{"formula": "Li4Ca2Si2S3", "sg": "R-3m", "case": "(11-26) surface", "xc": "ML-r2SCAN+rVV10", "surface energy [J/m²]": 0.75}
{"formula": "Ni3ZnO4", "sg": "Pmmm", "case": "(001) surface", "xc": "ML-r²SCAN", "surface energy [J/m²]": 1.01}